Compound; Space group; Theory; Result
Sc8CoZn3O16; P-4m2; ML-r²SCAN+U and HSE06; max. piezo charge constant d (shear mode) 0.319 pC/N
Zn5Cr7Sr; Imm2; ML-DFT (r2SCAN); small-sphere absorption in water over the 700–1350 nm range 4.38 μm²/μm³
K2SiAs2; Ibam; ML-r²SCAN+rVV10 and r²SCAN; polaron mass for electrons 1.37 m₀
Be2HgTe3; Cc; ML-r²SCAN+rVV10 and r²SCAN; ΣI_IR 1896 km/mol